Estimated by a model fitted to DFT

{"formula": "Y2BiO2(103) deposited on FeNi3(110)", "xc": "surrogate r²SCAN+rVV10", "ideal work of separation (W_sep) [J m⁻²]": 1.9}
{"formula": "P21/c Ba3P14(010) on Pna21 MgGeN2(100)", "xc": "surrogate r²SCAN+rVV10", "ideal work of separation (W_sep) [J m⁻²]": 1}
{"formula": "I4/mcm TiSb2(101) on Fm-3m PbTe(110)", "xc": "surrogate r²SCAN+rVV10", "remark": "this method failed a lab check: work of separation", "ideal work of separation (W_sep) [J m⁻²]": 0.9}
{"formula": "Fm-3m ZrN(100) on P4/mmm FePd(001)", "xc": "surrogate r²SCAN+rVV10", "ideal work of separation (W_sep) [J m⁻²]": 3.6}
{"formula": "CaTi2O4(001) deposited on cubic lanthanum(100)", "xc": "surrogate r²SCAN+rVV10", "ideal work of separation (W_sep) [J m⁻²]": 1.8}
{"formula": "Fm-3m Ag(100) on P63/mcm Y5Si3(10-10)", "xc": "surrogate r²SCAN+rVV10", "ideal work of separation (W_sep) [J m⁻²]": 2.2}
{"formula": "zirconium monosilicide (001) deposited on platinum(100)", "xc": "surrogate r²SCAN+rVV10", "ideal work of separation (W_sep) [J m⁻²]": 5.2}
{"formula": "Cu3VS4(110) deposited on indium niobate (110)", "xc": "surrogate r²SCAN+rVV10", "ideal work of separation (W_sep) [J m⁻²]": 1}
{"formula": "platinum(100) deposited on CaIn2P2(0001)", "xc": "surrogate r²SCAN+rVV10", "remark": "this method failed a lab check: work of separation", "ideal work of separation (W_sep) [J m⁻²]": 3.3}
{"formula": "NdZn(110) deposited on tantalum nitride (10-10) [P-62m]", "xc": "surrogate r²SCAN+rVV10", "ideal work of separation (W_sep) [J m⁻²]": 3.4}
{"formula": "Pnnm FeAs2(101) on P-3m1 SrMg2N2(0001)", "xc": "surrogate r²SCAN+rVV10", "ideal work of separation (W_sep) [J m⁻²]": 1.3}
{"formula": "hafnium dihydride (112) deposited on ScAlN2(110) [wurtzite (10-10)]", "xc": "surrogate r²SCAN+rVV10", "remark": "this method failed a lab check: work of separation", "ideal work of separation (W_sep) [J m⁻²]": 3}
{"formula": "disilicon dinitride oxide (110) deposited on cubic carbon(111)", "xc": "surrogate r²SCAN+rVV10", "ideal work of separation (W_sep) [J m⁻²]": 2.6}
{"formula": "aluminum(110) deposited on NbIr3(100)", "xc": "surrogate r²SCAN+rVV10", "ideal work of separation (W_sep) [J m⁻²]": 5.6}
{"formula": "Pt3Si(11-1) deposited on Sr2Sn(100)", "xc": "surrogate r²SCAN+rVV10", "remark": "this method failed a lab check: work of separation", "ideal work of separation (W_sep) [J m⁻²]": 2.3}
{"formula": "Im-3m V(100) on F-43m AlAs(110)", "xc": "surrogate r²SCAN+rVV10", "remark": "this method failed a lab check: work of separation", "ideal work of separation (W_sep) [J m⁻²]": 2.8}
{"formula": "Nb3S4(11-20) deposited on Ba2ZnBi2(110)", "xc": "surrogate r²SCAN+rVV10", "remark": "this method failed a lab check: work of separation", "ideal work of separation (W_sep) [J m⁻²]": 0.9}
{"formula": "lutetium pyrosilicate (010) deposited on RuGa2(010)", "xc": "surrogate r²SCAN+rVV10", "ideal work of separation (W_sep) [J m⁻²]": 1.1}
{"formula": "Ti2GaN(0001) deposited on tricalcium tungstate (001)", "xc": "surrogate r²SCAN+rVV10", "remark": "this method failed a lab check: work of separation", "ideal work of separation (W_sep) [J m⁻²]": 2.6}
{"formula": "iridium oxide (101) deposited on LaCuO2(11-20)", "xc": "surrogate r²SCAN+rVV10", "remark": "this method failed a lab check: work of separation", "ideal work of separation (W_sep) [J m⁻²]": 1.1}
{"formula": "LuMg(110) deposited on RbHoSe2(10-14)", "xc": "surrogate r²SCAN+rVV10", "remark": "this method failed a lab check: work of separation", "ideal work of separation (W_sep) [J m⁻²]": 1.1}
{"formula": "TmMg(110) deposited on dicobalt silicide (100)", "xc": "surrogate r²SCAN+rVV10", "ideal work of separation (W_sep) [J m⁻²]": 4.1}
{"formula": "lanthanum dihydride (110) deposited on ScNi2(110)", "xc": "surrogate r²SCAN+rVV10", "ideal work of separation (W_sep) [J m⁻²]": 2.3}
{"formula": "erbium(10-10) deposited on monoclinic molybdenum ditelluride (001)", "xc": "surrogate r²SCAN+rVV10", "ideal work of separation (W_sep) [J m⁻²]": 1.9}
{"formula": "LaNi2(110) deposited on FeNi3(100)", "xc": "surrogate r²SCAN+rVV10", "ideal work of separation (W_sep) [J m⁻²]": 3.6}
{"formula": "body-centered cubic tungsten(100) deposited on SrGa4(103)", "xc": "surrogate r²SCAN+rVV10", "ideal work of separation (W_sep) [J m⁻²]": 3.3}
{"formula": "Ru(0001) on ZrSi(210) (FeB structure)", "xc": "surrogate r²SCAN+rVV10", "remark": "this method has passed no lab check, and failed one on pairs that react", "separation work [J m⁻²]": 4.1}
{"formula": "YCu5(10-10) deposited on rhombohedral indium monoselenide (0001)", "xc": "surrogate r²SCAN+rVV10", "remark": "this method failed a lab check: work of separation", "ideal work of separation (W_sep) [J m⁻²]": 1.4}
{"formula": "rutile-type tin dioxide (110) with a calcium(111) overlayer", "xc": "surrogate r²SCAN+rVV10", "remark": "this method failed a lab check: a work of adhesion's change between two substrates", "separation work [J m⁻²]": 3.2}
{"formula": "Nb5N6(0001) deposited on magnesium silicide (111)", "xc": "surrogate r²SCAN+rVV10", "remark": "this method failed a lab check: work of separation", "ideal work of separation (W_sep) [J m⁻²]": 2.2}
{"formula": "hafnium(0001) deposited on lithium(111)", "xc": "surrogate r²SCAN+rVV10", "ideal work of separation (W_sep) [J m⁻²]": 1.8}
{"formula": "Hf3Ge2(100) deposited on copper antimony disulfide (100)", "xc": "surrogate r²SCAN+rVV10", "remark": "this method failed a lab check: work of separation", "ideal work of separation (W_sep) [J m⁻²]": 2.9}